Estimated by a model fitted to DFT

Task: estimate the estimated r2SCAN+rVV10 result for Sm(0001) [P6_3/mmc]/Nb3Au(100) [Pm-3n].
Answer: work of separation (WoS) 3.16 J m-2

Task: estimate the estimated r2SCAN+rVV10 result for NiSi(001) [Pnma]/Y2C(0001) [R-3m].
Answer: work of separation (WoS) 2.92 J m-2

Q: What does estimated r2SCAN+rVV10 give for Cd(0001) on a Sb2O3(100) substrate (remark: this method failed a lab check: a work of adhesion's change between two substrates)?
A: The interfacial cleavage energy is 0.19 J m-2.

Q: What does estimated r2SCAN+rVV10 give for P63/mcm Y5Si3(10-10) on Cmcm TaB(001)?
A: The work of separation (WoS) is 3.67 J m-2.

Task: estimate the estimated r2SCAN+rVV10 result for BaHI(001) [P4/nmm]/AgI(110) [F-43m].
Answer: work of separation (WoS) 0.19 J m-2

Task: estimate the estimated r2SCAN+rVV10 result for Pnma YScO3(001) on P63/mmc CuScO2(11-20).
Answer: work of separation (WoS) 1.73 J m-2

Q: What does estimated r2SCAN+rVV10 give for Re(0001) on a Si-terminated CoSi(111) substrate (remark: this method has passed no lab check, and failed one on pairs that react)?
A: The interfacial cleavage energy is 4.32 J m-2.

Q: What does estimated r2SCAN+rVV10 give for BP(100) [F-43m]/ZnF2(100) [P4_2/mnm]?
A: The work of separation (WoS) is 1.02 J m-2.

Task: estimate the estimated r2SCAN+rVV10 result for Pm-3m PrB6(111) on Pnma Co2Si(001).
Answer: work of separation (WoS) 2.53 J m-2

Q: What does estimated r2SCAN+rVV10 give for WN(10-10) [P-6m2]/WP2(111) [Cmc2_1]?
A: The work of separation (WoS) is 1.68 J m-2.

Q: What does estimated r2SCAN+rVV10 give for Ti3AlN(110) [Pm-3m]/YPt3(111) [Pm-3m]?
A: The work of separation (WoS) is 4.2 J m-2.

Q: What does estimated r2SCAN+rVV10 give for I4/mmm In(110) on C2/m As2Te3(001) (remark: this method failed a lab check: work of separation)?
A: The work of separation (WoS) is 0.49 J m-2.